# Machine-learning estimates for real and hypothetical materials (not calculations)

We ran ML-r2SCAN+U on RbMnP2O7 in P21/c and found that its predicted energy band gap is 1.50 eV.
When MgAg deposited on α-Ga$_2$O$_3$(0001) is calculated with ML-DFT (r2SCAN), the specific interfacial energy is -3.06 J/m².
When an Ag$_3$Sn(100)/BaSiF$_6$(10-10) junction is calculated with ML-r2SCAN+rVV10 (remark: this method failed a lab check), the W$_{sep}$ is 0.30 J/m².
When a Sn(110)/YScO$_3$(100) junction is calculated with ML-r2SCAN+rVV10 (remark: this method failed a lab check), the W$_{sep}$ is 0.85 J/m².
When AlCaAsTe in P6$_3$mc (T/K = 300) is calculated with ML-DFT (r2SCAN), the k$_L$ (no isotope scattering) is 5.4 W/(m K).
When La6Li13Bi in I4/mcm is calculated with ML-DFT (r2SCAN), the formation energy from the elements is -0.12 eV per atom.
When Cu$_3$Zn$_4$Mg$_2$Eu$_3$ in Cmcm is calculated with ML-DFT (r2SCAN), the shear elastic modulus is 26.3 GPa.
We ran ML-r2SCAN+U on CaLaFeVO6 in P1 (remark: without LO-TO splitting) and found that its highest-frequency Γ mode without LO–TO splitting is 741 1/cm.
We ran ML-r2SCAN+rVV10 on C$_{18}$H$_{13}$NS in C2/c and found that its electron band mass is 5.1 mₑ.
We ran ML-RPBE on a (112)-oriented surface of PuGeTe in P4/nmm and found that its adsorption energy of CH$_3$ calculated with the RPBE functional is 0.73 eV.
When Na2CuPd2O6 in C2/m is calculated with ML-hybrid DFT (HSE06), the predicted energy band gap is 2.72 eV.
When a film of crystalline Ir$_3$Hf on a-HfO$_2$, with 2 O/nm² at the interface is calculated with ML-DFT (r2SCAN) (remark: a learned potential made the glass; this method failed a lab check), the gate electrode EWF is 4.57 eV.